Values estimated by a neural network for real and hypothetical materials (not calculations):

Crystal, Space group, System, Functional, Remark, (+1/0) level relative to the valence band maximum [eV]
La2TiO5, Pnma, C on O's site, ML-HSE06 hybrid DFT, further charges may be stable, 3.19
germanium(IV) selenide, "Fdd2, no. 43", As at the Ge position (As_Ge), ML-DD-RSH-CAM, further charges may be stable, 1.68
Ga2ZnSiN4, "I-42m, no. 121", Ga antisite on the Zn site (Ga_Zn), ML-HSE06 hybrid DFT, further charges may be stable, 3.89
LaWO4F, P21/c, O on F's site, ML-HSE06 hybrid DFT, further charges may be stable, 1.41
Bi2S3, C2/m, Bi on S's site, ML-r2SCAN+rVV10 with HSE06 band edges, further charges may be stable, 1.23
Ag2P3, "C2/m, no. 12", O at the P position (O_P), ML-HSE06 hybrid DFT, further charges may be stable, 0.70
orthorhombic scandium(III) molybdate, -, vanadium at the O position, ML-r2SCAN with HSE06 band edges, further charges may be stable, 3.98
Y2W3O12, Pbcn, F on O's site, ML-HSE06 hybrid DFT, further charges may be stable, 4.36
Mo3Ba5S11, "Aem2, no. 39", Co at the Mo position (Co_Mo), ML-r2SCAN+rVV10 with HSE06 band edges, further charges may be stable, 0.39
Pd2RbO3, "R-3m, no. 166", O vacancy defect (v_O), ML-HSE06 hybrid DFT, further charges may be stable, 0.43
NbGaBa2O6, "Fm-3m, no. 225", La at the Ba position (La_Ba), ML-HSE06 hybrid DFT, further charges may be stable, 4.21
Ca4Te3S, "R3m, no. 160", S antisite on the Te site (S_Te), ML-r2SCAN+rVV10 with HSE06 band edges, further charges may be stable, 0.18
Cd3HgS4, "P-43m, no. 215", interstitial Pd atom (Pd_i), ML-HSE06 hybrid DFT, further charges may be stable, 1.03
boron nitride, "P63mc, no. 186", interstitial H atom (H_i), ML-HSE06 hybrid DFT, further charges may be stable, 3.70
SnHfGe4O12, "P2221, no. 17", Ge antisite on the Sn site (Ge_Sn), ML-r2SCAN with HSE06 band edges, further charges may be stable, 0.87
YGa3P4, "P-43m, no. 215", P vacancy defect (v_P), ML-r2SCAN with HSE06 band edges, further charges may be stable, 1.06
neodymium hafnium oxide, "C2/m, no. 12", N at the O position (N_O), ML-HSE06 hybrid DFT, further charges may be stable; 4f levels left out, 1.67
orthorhombic zirconium tungstate phosphate, -, Ag at the O position (Ag_O), ML-r2SCAN with HSE06 band edges, further charges may be stable, 3.49
Cu2SrO2Cl2, "P21/c, no. 14", Cu antisite on the Sr site (Cu_Sr), ML-HSE06 hybrid DFT, further charges may be stable, 0.04
tungsten dinitride, "P63/mmc, no. 194", Si at the N position (Si_N), ML-DD-RSH-CAM, further charges may be stable, 0.63
GaSc3N4, "P63mc, no. 186", N vacancy defect (v_N), ML-r2SCAN with HSE06 band edges, further charges may be stable, 2.47
Ni3Ta2Se8, "Pbam, no. 55", W at the Ta position (W_Ta), ML-r2SCAN with HSE06 band edges, further charges may be stable, 0.84
BeBaB4O8, "P21, no. 4", Co at the Be position (Co_Be), ML-r2SCAN with HSE06 band edges, further charges may be stable, 2.15
Ba3Nb2O18P4, "P-1, no. 2", Br at the O position (Br_O), ML-r2SCAN with HSE06 band edges, further charges may be stable, 3.44
WZn2O4, "C2/c, no. 15", Pd at the Zn position (Pd_Zn), ML-HSE06 hybrid DFT, further charges may be stable, 0.30
Zn2AlSbSe2, Imm2, H on Se's site, ML-HSE06 hybrid DFT, further charges may be stable, 0.54
SnCuY3Se7, "P63, no. 173", Sb at the Sn position (Sb_Sn), ML-HSE06 hybrid DFT, further charges may be stable, 1.01
MgAgF3, "R-3, no. 148", S at the F position (S_F), ML-r2SCAN with HSE06 band edges, further charges may be stable, 1.33
Li8N2Te, "I41md, no. 109", Eu at the Li position (Eu_Li), ML-r2SCAN with HSE06 band edges, further charges may be stable, 2.81
CuYBaTe3, "Cmcm, no. 63", vanadium at the Cu position, ML-HSE06 hybrid DFT, further charges may be stable, 0.82
Mg2Ti3O8, P63mc, Nb on Ti's site, ML-DD-RSH-CAM, further charges may be stable, 4.47
VNbK2O6, "P21, no. 4", interstitial Li atom (Li_i), ML-HSE06 hybrid DFT, further charges may be stable, 3.37